At the ML-r2SCAN+rVV10 with HSE06 band edges level, the Er<sub>2</sub>O<sub>2</sub>Se (0001) (P-3m1)/GaAs (110) (F-43m) interface (remark: 4f levels left out) shows a valence band offset ΔE<sub>v</sub> (positive if lower in GaAs) of -0.7 eV.
At the ML-r2SCAN+rVV10 with HSE06 band edges level, the NiBr<sub>2</sub> (0001) (R-3m)/ZrO<sub>2</sub> (101) (P4<sub>2</sub>/nmc) interface shows a valence band offset ΔE<sub>v</sub> (positive if lower in ZrO<sub>2</sub>) of 0.7 eV.
At the ML-r2SCAN+rVV10 with HSE06 band edges level, the RbHoS<sub>2</sub> (0001) (R-3m)/Ar (100) (Fm-3m) interface (remark: 4f levels left out) shows a valence band offset ΔE<sub>v</sub> (positive if lower in Ar) of 7.0 eV.
At the ML-r2SCAN+rVV10 with HSE06 band edges level, the ZrO<sub>2</sub> (110) (Fm-3m)/Ga<sub>2</sub>AsP (100) (P-4m2) [zincblende (110)] interface shows a valence band offset ΔE<sub>v</sub> (positive if lower in Ga<sub>2</sub>AsP) of -3.3 eV.
At the ML-r2SCAN+rVV10 with HSE06 band edges level, P-3m1 HfS2(0001) on R-3m Sr2NI(0001) shows a valence band offset ΔE<sub>v</sub> (positive if lower in Sr<sub>2</sub>NI) of -0.5 eV.
At the ML-r2SCAN+rVV10 with HSE06 band edges level, the K<sub>2</sub>Te (110) (Fm-3m)/Ba<sub>2</sub>OTe (001) (P4/nmm) interface shows a valence band offset ΔE<sub>v</sub> (positive if lower in Ba<sub>2</sub>OTe) of -0.1 eV.
At the ML-r2SCAN+rVV10 with HSE06 band edges level, the HfS<sub>2</sub> (0001) (P-3m1)/Ba<sub>2</sub>CaWO<sub>6</sub> (110) (I4/m) interface shows a valence band offset ΔE<sub>v</sub> (positive if lower in Ba<sub>2</sub>CaWO<sub>6</sub>) of 0.4 eV.
At the ML-r2SCAN+rVV10 with HSE06 band edges level, the ZnSe (110) (F-43m)/Gd<sub>2</sub>O<sub>3</sub> (110) (Ia-3) interface (remark: 4f levels left out) shows a valence band offset ΔE<sub>v</sub> (positive if lower in Gd<sub>2</sub>O<sub>3</sub>) of 1.9 eV.